crystal, symmetry, method, reflectance (650 nm) [%]
ScTi₁₂Al₃CuPt₂, P4̄3m, ML-DFT-r2SCAN, 60.8
Ba4Al3Sn, Pmm2, ML-DFT-r2SCAN, 42.3
La₄Cr₃O₁₀, I4/mmm, ML-DFT-r2SCAN, 13.2
SrSnN, P4/nmm, ML-DFT-r2SCAN, 61.4
ScNiRuIn, F-43m, ML-DFT-r2SCAN, 50.3
CaY5In6, Immm, ML-DFT-r2SCAN, 59.8
Sc4O3Pt, R-3m, ML-DFT-r2SCAN, 62.4
YPuTlSe₄, Cmcm, ML-DFT-r2SCAN, 23.7
Ti₁₀Zn₆NiMo₃, P4/mmm, ML-DFT-r2SCAN, 55.3
Sr₃Pd₃Cu₈, Immm, ML-DFT-r2SCAN, 56.4
Sc₅Ga₃Ge₂B₄Ru₆, P4/mmm, ML-DFT-r2SCAN, 49.6
Sc₂NiPt₂, Immm, ML-DFT-r2SCAN, 55.1
YSc4As5, Immm, ML-DFT-r2SCAN, 41.9
SnVNi14, Cmmm, ML-DFT-r2SCAN, 69.2
NdZn₅Cu₇Bi₂P₂, Cmm2, ML-DFT-r2SCAN, 56.5
GdTi₁₂Si₁₀Mo₆N₉, C2/c, ML-DFT-r2SCAN, 52.6